Estimates, from a fitted model

For each compound: ML-estimated band gap [electronvolts]; ML-estimated room-temperature thermal conductivity [W/m·K]
BiI0.45Br2.55, 2.36, 0.42
CsGeAsSe5, 1.79, 0.65
Al2GeTe, 1.64, 14
FeSb1.3Cs0.7Te, 0.30, 1.6
Ca2Ti2O7, 3.21, 2.8
AgYSi0.5Sn0.5S4 [P2_1/c, no. 14], 2.39, 0.72
InHgTe4Ga [I-42m], 1.12, 1.0
KAl0.5Fe1.5BiO5, 2.17, 2.4
Al0.44Ga0.56P, 2.37, 30
TeMo3S7I6 [P2_1/c, no. 14], 1.30, 1.0
ScAsO4 (scandium arsenate), 5.57, 9
INa3O4W, 4.46, 1.4
Ba0.47Sr1.53MoZnO6, 2.73, 2.1
TlI0.92Br0.08, 2.60, 0.37
Hg3ZrO2Br6, 2.78, 0.38
H2Au(BrO3)5, 2.76, 1.5